{"formula": "Y(0001) on a rock salt-structured VC(110) substrate", "xc": "ML-r²SCAN+rVV10", "remark": "this method failed a lab check", "W_sep [J/m2]": 4.41}
{"formula": "Ir(001) on MoB(112) (α-MoB structure)", "xc": "ML-r²SCAN+rVV10", "remark": "this method failed a lab check", "W_sep [J/m2]": 5.35}
{"formula": "Bi(0001) on Na2O(111) (antifluorite structure)", "xc": "ML-r²SCAN+rVV10", "remark": "this method failed a lab check", "W_sep [J/m2]": 0.30}
{"formula": "V(110) on In2O3(11−20) (corundum structure)", "xc": "ML-r²SCAN+rVV10", "remark": "this method failed a lab check", "W_sep [J/m2]": 4.29}
{"formula": "CuPd(110) on CaTiO3(001) (orthorhombic perovskite structure)", "xc": "ML-r²SCAN+rVV10", "remark": "this method failed a lab check", "W_sep [J/m2]": 1.11}
{"formula": "CoAl(110) on a lithium niobate-structured LiTaO3(11−20) substrate", "xc": "ML-r²SCAN+rVV10", "remark": "this method failed a lab check", "W_sep [J/m2]": 1.56}
{"formula": "Ir(111) on a ruthenium diboride-structured OsB2(210) substrate", "xc": "ML-r²SCAN+rVV10", "remark": "this method failed a lab check", "W_sep [J/m2]": 3.91}
{"formula": "Ru(0001) on an olivine-structured Mg2SiO4(100) substrate", "xc": "ML-r²SCAN+rVV10", "remark": "this method failed a lab check", "W_sep [J/m2]": 1.07}
{"formula": "Ir(001) on a Hf-terminated aluminium diboride-structured HfB2(0001) substrate", "xc": "ML-r²SCAN+rVV10", "remark": "this method failed a lab check", "W_sep [J/m2]": 6.57}
{"formula": "Cu3Au(111) on a TiSi-terminated Mn5Si3-structured Ti5Si3(10−11) substrate", "xc": "ML-r²SCAN+rVV10", "remark": "this method failed a lab check", "W_sep [J/m2]": 3.03}
{"formula": "CuAu(101) on an orthorhombic perovskite-structured NaTaO3(120) substrate", "xc": "ML-r²SCAN+rVV10", "remark": "this method failed a lab check", "W_sep [J/m2]": 0.59}
{"formula": "Ta(110) on TiN(110) (rock salt structure)", "xc": "ML-r²SCAN+rVV10", "remark": "this method failed a lab check", "W_sep [J/m2]": 4.09}